Compound, Symmetry, Functional, ε_s
triclinic ordered InAgSe1.5S0.5, No. 2, ML-r²SCAN, 12
AlVTeO6, P42nm, ML-r2SCAN+U and HSE06, 19
triclinic Rb2SnF8, No. 2, "ML-r2SCAN, with HSE06's ε∞", 5.4
trigonal ZnMoN2, No. 156, ML-r2SCANh, 27